Neural-network predictions.

* Rb2LiSn4 in P-1: ML-HSE06 hybrid DFT clamped-ion dielectric permittivity ε(∞) 10.1
* ZnCaPo2 in No. 6: ML-r²SCAN and r²SCAN+rVV10 clamped-ion dielectric permittivity ε(∞) 9.3
* Co2FeLaCsF11 in No. 19: ML-HSE06 hybrid DFT clamped-ion dielectric permittivity ε(∞) 2.37
* Ca6Rh3ScO12 in C2: ML-HSE06 hybrid DFT clamped-ion dielectric permittivity ε(∞) 4.41
* Ir2MnMgSe5 in No. 185: ML-r2SCAN meta-GGA r2SCAN-calculated ε_inf 11.7
* Sr2GeS4 in No. 11: ML-r2SCAN meta-GGA r2SCAN-calculated ε_inf 4.64
* CdCu2SiSe2S2 in No. 5: ML-HSE06 hybrid DFT clamped-ion dielectric permittivity ε(∞) 6.49
* ZnBReO3N in P-4m2: ML-r2SCAN meta-GGA r2SCAN-calculated ε_inf 5.43
* WCrLaO6 in No. 163: ML-r²SCAN+U+rVV10 and HSE06 clamped-ion dielectric permittivity ε(∞) 4.46
* AlIrCoTa in No. 216: ML-HSE06 hybrid DFT clamped-ion dielectric permittivity ε(∞) 18.3
* K3Fe2GaO6 in P21: ML-r2SCAN meta-GGA clamped-ion dielectric permittivity ε(∞) 3.39
* ordered CdSe0.8S0.2 in No. 82: ML-r2SCAN meta-GGA r2SCAN-calculated ε_inf 6.33
* GeB2O4 in R-3: ML-r²SCAN and HSE06 clamped-ion dielectric permittivity ε(∞) 3.35
* Sr3P2 in No. 206: ML-r2SCAN meta-GGA r2SCAN-calculated ε_inf 5.45
* Al2BaGeS6 in No. 1: ML-HSE06 hybrid DFT clamped-ion dielectric permittivity ε(∞) 4.73
* CuBiCl4 in No. 91: ML-r2SCAN meta-GGA r2SCAN-calculated ε_inf 4.45
* Ca2MgMoN4 in Pmn21: ML-r2SCAN meta-GGA r2SCAN-calculated ε_inf 4.99
* MgC20N2F28 in No. 2: ML-r2SCAN meta-GGA r2SCAN-calculated ε_inf 2.18
* Ag2Se in P21/c: ML-r²SCAN and r²SCAN+rVV10 clamped-ion dielectric permittivity ε(∞) 12.0
* GaKGeAs2 in No. 160: ML-HSE06 hybrid DFT clamped-ion dielectric permittivity ε(∞) 9.7
* Fe6Cd5O14 in No. 36: ML-r2SCAN meta-GGA clamped-ion dielectric permittivity ε(∞) 5.04
* NiAc2BaO5 in No. 127: ML-r²SCAN and HSE06 clamped-ion dielectric permittivity ε(∞) 4.30
* Sr6Cu3Ni3As8O32 in C2/c: ML-HSE06 hybrid DFT clamped-ion dielectric permittivity ε(∞) 3.15
* Sr6CaPb(CoO3)6 in R-3: ML-r2SCAN meta-GGA clamped-ion dielectric permittivity ε(∞) 5.12
* C16H10S2 in No. 2: ML-r2SCAN meta-GGA clamped-ion dielectric permittivity ε(∞) 3.57
* SiTeSe in Cc: ML-HSE06 hybrid DFT clamped-ion dielectric permittivity ε(∞) 6.08
* AgAlO5Se in No. 57: ML-HSE06 hybrid DFT clamped-ion dielectric permittivity ε(∞) 3.18
* Mo2MnTi6Ba2O20 in No. 4: ML-HSE06, on the structure from r²SCAN clamped-ion dielectric permittivity ε(∞) 4.86
* CeCsSiTe4 in No. 2: ML-r²SCAN+rVV10 and HSE06 clamped-ion dielectric permittivity ε(∞) 5.44
* ZrAgNaSe3 in No. 129: ML-r2SCAN meta-GGA r2SCAN-calculated ε_inf 8.8
* Mg3H6Se4S2O24 in P21/c: ML-r2SCAN meta-GGA r2SCAN-calculated ε_inf 2.62
* Y4N2S3 in No. 12: ML-r2SCAN meta-GGA clamped-ion dielectric permittivity ε(∞) 5.78